Estimated by a model fitted to DFT

compound	symmetry	system	theory	result
baddeleyite-type HfO2	-	nearest-neighbour pair of the N-on-O substitution and N at a site normally held by O	estimated HSE06	binding energy (positive if they attract) (N_O(+1) + N_O(+2) → N_O–N_O(+3)) 3.45 eV
3C-SiC	-	Sn occupying one C site in the first coordination shell of substitutional Al on the C site	ML-estimated HSE06	binding energy of the complex formed via Al_C(+2) + Sn_C(+1) → Al_C–Sn_C(+3) 0.58 eV
HfZrO4	Pc	nearest-neighbor pair of rhenium at a hafnium site and indium in place of one zirconium atom, an ordered alloy	estimated HSE06	binding energy (positive if they attract) (Fermi level at the conduction band's bottom) -0.41 eV
θ-Al2O3	-	vacancy on the Al site next to an O interstitial	ML-HSE06	pair binding energy (v_Al(-2) + O_i(0) → v_Al–O_i(-2)) 1.64 eV
α-CaF2	-	Y_Ca substitutional defect in the first coordination shell of P on the Ca sublattice	ML-estimated HSE06	binding energy of the neutral pair 3.45 eV
zinc-blende SiGe	F-43m	Se substituting for Si adjacent to an extra F atom between lattice sites, an ordered alloy	ML-HSE06	binding energy (positive if they attract) (Se_Si(+1) + F_i(-1) → Se_Si–F_i(0)) 0.54 eV
α-quartz SiO2	-	nearest-neighbour configuration of an empty Si lattice site and Mg at a site normally held by Si	ML-estimated HSE06	complex binding energy, Mg_Si(-2) + v_Si(-3) → Mg_Si–v_Si(-5) -2.24 eV
2H-AlN	-	complex of a Ga atom occupying a N site and a Sn_Al substitution	ML-HSE06	charge-neutral pair binding energy 2.64 eV
m-ZrO2	-	nearest-neighbour pair of P occupying one O site and a vacant O site	ML-HSE06	binding energy at E_F = the host's own trapped hole's level -3.24 eV
diamond cubic Si	Fd-3m	Na_i interstitial beside Zn at a Si site	ML-HSE06	energy released by the reaction Zn_Si(-1) + Na_i(+1) → Zn_Si–Na_i(0) 0.75 eV
MgO	Fm-3m	substitutional N on the O site adjacent to the Zr-on-Mg substitution	ML-estimated HSE06	binding energy (positive if they attract) (between neutral defects) 4.25 eV
zinc-blende ZnS	F-43m	Cd on Zn's site next to S on Zn's site	estimated HSE06	binding energy at E_F = mid-gap 0.26 eV
rutile GeO2	-	single Sc atom replacing Ge adjacent to the Zn_Ge substitutional defect	ML-estimated HSE06	binding energy evaluated at the conduction band's bottom -0.79 eV
wurtzite GaN	P63mc	extra, interstitial manganese atom beside arsenic at a nitrogen site	ML-predicted HSE06	complex binding energy for total charge 0 0.23 eV
Cu2O	Pn-3m	nearest-neighbor pair of interstitial Na and substitutional Y on the Cu sublattice	ML-predicted HSE06	defect-pair binding energy for Y_Cu(0) + Na_i(+1) → Y_Cu–Na_i(+1) 0.14 eV
diamond-cubic Ge	Fd-3m	Te on Ge's site next to a vacancy of Ge	surrogate HSE06	binding energy (positive if they attract) (Te_Ge(+2) + v_Ge(-2) → Te_Ge–v_Ge(0)) 2.06 eV
bixbyite In2O3	-	complex of one N atom in an interstitial position and a single Zn atom replacing In at nearest-neighbour separation	ML-estimated HSE06	binding energy (positive if they attract) (Zn_In(0) + N_i(+2) → Zn_In–N_i(+2)) 1.87 eV
hexagonal La2O3	-	vacancy on the La site next to interstitial Cl	surrogate HSE06	energy gain upon v_La(-1) + Cl_i(+1) → v_La–Cl_i(0) 2.04 eV
wurtzite ZnO	-	Ga on Zn's site next to Ti on Zn's site	ML-estimated HSE06	binding energy of the pair in charge state +2 -0.51 eV
diamond	-	O at a site normally held by C directly beside K at a site normally held by C	ML-HSE06	binding energy of the neutral pair 6.44 eV
zinc-blende ZnTe	-	Ga occupying one Te site and Cd on the Zn sublattice side by side	ML-predicted HSE06	neutral complex dissociation energy 0.33 eV
bulk hexagonal BN	-	Ga_N-Cl_i pair	ML-HSE06	binding energy of the +2 complex 0.97 eV
anatase TiO2	-	Ba_Ti-V_O complex	ML-HSE06	binding energy (positive if they attract) (Ba_Ti(0) + v_O(+2) → Ba_Ti–v_O(+2)) 0.71 eV
bixbyite Y2O3	-	first-neighbour pair formed by the Cu_i defect and Ge occupying one Y site	ML-estimated HSE06	pair binding energy (Ge_Y(-1) + Cu_i(-1) → Ge_Y–Cu_i(-2)) 1.4 eV
beta-Ga2O3	C2/m	substitutional Mo on the Ga sublattice paired with S replacing an O atom	ML-estimated HSE06	E_B (neutral) 0.06 eV
zinc-blende AlAs	-	Zn on Al's site next to interstitial H	ML-HSE06	complex binding energy, Zn_Al(-1) + H_i(+1) → Zn_Al–H_i(0) 0.77 eV
zinc-blende GaP	-	V_P-Na_i pair	estimated HSE06	reaction energy gain for v_P(-3) + Na_i(+1) → v_P–Na_i(-2) 1.8 eV
zinc-blende ZnSe	-	complex of a Zn vacancy and an extra, interstitial Ni atom	ML-predicted HSE06	Fermi-level-dependent binding energy at mid-gap 1.37 eV
InGaZnO4	P2/m	nearest-neighbour pair of the Nb_Ga substitutional defect and Na at a site normally held by In, an ordered alloy	ML-estimated HSE06	association energy for Na_In(-1) + Nb_Ga(+2) → Na_In–Nb_Ga(+1) 0.85 eV
HfSiO4	I41/amd	Si vacancy beside an Y_Hf substitution	ML-predicted HSE06	binding energy (Fermi level at the valence band's top) 0.91 eV
2H-WSe2	P63/mmc	nearest-neighbor pair of a H interstitial and In at a W site	surrogate HSE06	stabilization energy of the pair in In_W(-2) + H_i(+1) → In_W–H_i(-1) 0.99 eV